Surrogate-model predictions

According to estimated r2SCAN+rVV10, P4/nmm CuMnAs(001) on top of Fm-3m NiSi2(111) has an ideal work of separation (W_sep) of 2.86 J/m2.

At the estimated r2SCAN+rVV10 level, Fm-3m InTe(100) on top of Fm-3m YH2(111) shows an ideal work of separation (W_sep) of 1.35 J/m2.

At the estimated r2SCAN+rVV10 level, Cmcm YGe(111) on top of P6_3/mmc Tb(10-11) shows an ideal work of separation (W_sep) of 2.06 J/m2.

According to estimated r2SCAN+rVV10, P6_3/mmc Nb2AlC(0001) on top of C2/m BiS2(110) (remark: this method failed a lab check: work of separation) has an ideal work of separation (W_sep) of 3.83 J/m2.

At the estimated r2SCAN+rVV10 level, Fm-3m BaF2(111) on top of C2/c ZrMo2O8(20-1) shows an ideal work of separation (W_sep) of 1.07 J/m2.

At the estimated r2SCAN+rVV10 level, P6_322 Ni3N(0001) on top of P6/mmm MgB2(0001) shows an ideal work of separation (W_sep) of 5.04 J/m2.

At the estimated r2SCAN+rVV10 level, the interface between Ga(010) and LaInO3(100) (remark: this method failed a lab check: a work of adhesion's change between two substrates) shows a separation work of 1.47 J/m2.

At the estimated r2SCAN+rVV10 level, Fd-3m Si(100) on top of P-3m1 Nd2O3(0001) shows an ideal work of separation (W_sep) of 1.32 J/m2.

According to estimated r2SCAN+rVV10, R-3m SrCN2(01-12) on top of P-31m Li2ZrF6(10-11) has an ideal work of separation (W_sep) of 0.48 J/m2.

According to estimated r2SCAN+rVV10, the interface between Cu(111) and OsB2(210) (remark: this method has passed no lab check, and failed one on pairs that react) has a separation work of 3.17 J/m2.

At the estimated r2SCAN+rVV10 level, P6_3/m Ti3Se4(10-10) on top of P2_1/m MoTe2(001) shows an ideal work of separation (W_sep) of 0.91 J/m2.

According to estimated r2SCAN+rVV10, P6_3/mmc NbSe2(0001) on top of Pnma BaCl2(001) (remark: this method failed a lab check: work of separation) has an ideal work of separation (W_sep) of 0.32 J/m2.

At the estimated r2SCAN+rVV10 level, Im-3m Li(111) on top of R-3m PdCoO2(01-15) shows an ideal work of separation (W_sep) of 3.83 J/m2.

According to estimated r2SCAN+rVV10, P6_322 Ni3N(11-21) on top of Fm-3m NaCl(100) (remark: this method failed a lab check: work of separation) has an ideal work of separation (W_sep) of 0.51 J/m2.

According to estimated r2SCAN+rVV10, Fm-3m Cu(111) on top of P6_3/mmc Hf(10-11) has an ideal work of separation (W_sep) of 3.87 J/m2.

At the estimated r2SCAN+rVV10 level, the interface between Ir(001) and BaSO4(100) (remark: this method failed a lab check: a work of adhesion's change between two substrates) shows a separation work of 0.7 J/m2.

According to estimated r2SCAN+rVV10, Cmcm Pd3S(001) on Fm-3m KF(100) (remark: this method failed a lab check: work of separation) has an ideal work of separation (W_sep) of 0.49 J/m2.

At the estimated r2SCAN+rVV10 level, Fm-3m Pb(110) on top of P4_2/mnm MoO2(001) shows an ideal work of separation (W_sep) of 0.95 J/m2.

According to estimated r2SCAN+rVV10, P4/mbm V3B2(110) on top of Fddd Ag2SO4(011) (remark: this method failed a lab check: work of separation) has an ideal work of separation (W_sep) of 2.65 J/m2.

At the estimated r2SCAN+rVV10 level, Fm-3m Cu(110) on top of Cmcm InI(010) (remark: this method failed a lab check: work of separation) shows an ideal work of separation (W_sep) of 1.12 J/m2.

At the estimated r2SCAN+rVV10 level, Pm-3m FeRh(100) on Imm2 SrSi6N8(100) (remark: this method failed a lab check: work of separation) shows an ideal work of separation (W_sep) of 2.92 J/m2.

At the estimated r2SCAN+rVV10 level, Fm-3m LaH2(111) on Pnma BaH2(001) (remark: this method failed a lab check: work of separation) shows an ideal work of separation (W_sep) of 0.95 J/m2.

At the estimated r2SCAN+rVV10 level, Fm-3m Cs2TeBr6(111) on R-3m Bi2Te3(0001) shows an ideal work of separation (W_sep) of 0.21 J/m2.

According to estimated r2SCAN+rVV10, P6_3/mmc ZrNi3(0001) on top of R3m InSe(0001) (remark: this method failed a lab check: work of separation) has an ideal work of separation (W_sep) of 1.31 J/m2.